Values estimated by a neural network for materials that may not exist:

Compound  Space group  Method  Static dielectric constant κ
Rb3Tb3Pb2Se4S6  I4mm  ML-r2SCAN and r2SCAN+rVV10  17.9